Learned estimates of DFT results:

When a (001)-oriented surface of BClH$_{4}$HgO$_{4}$ (space group P4/n, #85) (from the bulk band edges) is calculated with ML-HSE06 hybrid DFT, the electron affinity is 4.09 eV.
We ran ML-r2SCAN meta-GGA on a (100)-oriented surface of CdO$_{4}$S (space group Cmcm, #63) (from the bulk band edges) and found that its electron affinity is 4.48 eV.
We ran ML-HSE06 hybrid DFT on a (001)-oriented surface of As$_{2}$EuInO$_{8}$ (space group I$\bar{4}$m2, #119) (from the bulk band edges) and found that its electron affinity is 6.38 eV.
When a (0001)-oriented surface of GaS (space group P6$_{3}$/mmc, #194) (from the bulk band edges) is calculated with ML-r2SCAN+rVV10, the electron affinity is 3.96 eV.
When a (211)-oriented surface of InLiMg$_{6}$O$_{8}$ (space group Fm$\bar{3}$m, #225) (from the bulk band edges) is calculated with ML-r2SCAN meta-GGA, the electron affinity is 0.96 eV.
When a (001)-oriented surface of GeMgN$_{4}$Sr$_{3}$ (space group Pnna, #52) (from the bulk band edges) is calculated with ML-r2SCAN meta-GGA, the electron affinity is 0.38 eV.
When a (001)-oriented surface of B$_{2}$Ga$_{2}$O$_{8}$PbSr (space group P2$_{1}$/c, #14) (from the bulk band edges) is calculated with ML-r2SCAN+rVV10, the electron affinity is 1.62 eV.
We ran ML-r2SCAN+U on a (010)-oriented surface of LaO$_{4}$Zr (space group C2/c, #15) (from the bulk band edges) and found that its electron affinity is 3.79 eV.
When a (010)-oriented surface of Au$_{2}$S$_{4}$SiZn (space group Pc, #7) (from the bulk band edges) is calculated with ML-r2SCAN meta-GGA, the electron affinity is 4.16 eV.
When a (010)-oriented surface of GaMnNd$_{2}$O$_{6}$ (space group P2$_{1}$/c, #14) (from the bulk band edges) is calculated with ML-HSE06 hybrid DFT (remark: 4f levels left out), the electron affinity is 3.40 eV.
We ran ML-HSE06 hybrid DFT on a (010)-oriented surface of Nd$_{5}$O$_{10}$TmZn (space group P2$_{1}$/c, #14) (from the bulk band edges) (remark: 4f levels left out) and found that its electron affinity is 0.94 eV.
When the (11-20) surface of Zn2GeO4 (space group R-3) (from the bulk band edges) is calculated with ML-r2SCAN meta-GGA, the electron affinity is 5.29 eV.
When a (310)-oriented surface of Hf$_{4}$O$_{12}$Pd$_{3}$Sr (space group Im$\bar{3}$, #204) (from the bulk band edges) is calculated with ML-r2SCAN meta-GGA, the electron affinity is 3.87 eV.
When a (001)-oriented surface of C$_{15}$H$_{8}$Br$_{2}$N$_{2}$ (space group P$\bar{1}$, #2) (from the bulk band edges) is calculated with ML-HSE06 hybrid DFT, the electron affinity is 2.93 eV.
When the (221) surface of KGa3(CrO4)2(OH)6 (space group Cmm2) (from the bulk band edges) is calculated with ML-HSE06 hybrid DFT, the electron affinity is 3.84 eV.
We ran ML-HSE06 hybrid DFT on a (10$\bar{1}$1)-oriented surface of F$_{6}$K$_{4}$V (space group R$\bar{3}$c, #167) (from the bulk band edges) and found that its electron affinity is -0.27 eV.
When a (231)-oriented surface of Fe$_{2}$RaS$_{4}$ (space group I4/m, #87) (from the bulk band edges) is calculated with ML-r2SCAN+rVV10, the electron affinity is 4.38 eV.
We ran ML-r2SCAN+U on the (001) surface of AuMoCl6 (space group P-1) (from the bulk band edges) and found that its electron affinity is 6.16 eV.
We ran ML-HSE06 hybrid DFT on BeCdSi<sub>2</sub>P<sub>4</sub>(001) (space group I-4) (from the bulk band edges) and found that its electron affinity is 4.02 eV.
When a (0001)-oriented surface of Ba$_{3}$Bi$_{2}$O$_{9}$Te (space group P$\bar{3}$c1, #165) (from the bulk band edges) is calculated with ML-r2SCAN meta-GGA, the electron affinity is 1.51 eV.
When the (101) surface of Nb2O5 (space group Pnma) (from the bulk band edges) is calculated with ML-HSE06 hybrid DFT, the electron affinity is 4.66 eV.
When a (011)-oriented surface of DyInO$_{13}$P$_{3}$V (space group P2$_{1}$2$_{1}$2$_{1}$, #19) (from the bulk band edges) is calculated with ML-HSE06 hybrid DFT (remark: 4f levels left out), the electron affinity is 6.10 eV.
When a (104)-oriented surface of Os$_{4}$Si$_{5}$ (space group P$\bar{4}$c2, #116) (from the bulk band edges) is calculated with ML-r2SCAN meta-GGA, the electron affinity is 4.18 eV.
We ran ML-r2SCAN+U on a (001)-oriented surface of O$_{7}$V$_{2}$Zr$_{2}$ (space group P$\bar{1}$, #2) (from the bulk band edges) and found that its electron affinity is 3.40 eV.
When a (010)-oriented surface of Li$_{2}$PbSe$_{4}$Si (space group Cm, #8) (from the bulk band edges) is calculated with ML-HSE06 hybrid DFT, the electron affinity is 3.59 eV.
We ran ML-HSE06 hybrid DFT on a (010)-oriented surface of Cd$_{2}$O$_{5}$Si (space group Imm2, #44) (from the bulk band edges) and found that its electron affinity is 4.28 eV.
When a (001)-oriented surface of As$_{2}$Ba$_{4}$O (space group I4/mmm, #139) (from the bulk band edges) is calculated with ML-r2SCAN+rVV10, the electron affinity is 2.25 eV.
We ran ML-r2SCAN meta-GGA on a (011)-oriented surface of Ag$_{2}$F$_{7}$InMg (space group Imma, #74) (from the bulk band edges) and found that its electron affinity is 4.97 eV.
When a (010)-oriented surface of As$_{2}$BeSi (space group Pna2$_{1}$, #33) (from the bulk band edges) is calculated with ML-r2SCAN meta-GGA, the electron affinity is 3.90 eV.
We ran ML-HSE06 hybrid DFT on a (101)-oriented surface of FRhSe$_{3}$Sr$_{2}$ (space group Pnma, #62) (from the bulk band edges) and found that its electron affinity is 3.50 eV.
We ran ML-r2SCAN+rVV10 on a (100)-oriented surface of Cd$_{2}$MgSe$_{3}$ (space group Imm2, #44) (from the bulk band edges) and found that its electron affinity is 4.50 eV.
We ran ML-r2SCAN+rVV10 on the (010) surface of C6H6SnN10O2S (space group P-1) (from the bulk band edges) and found that its electron affinity is 3.35 eV.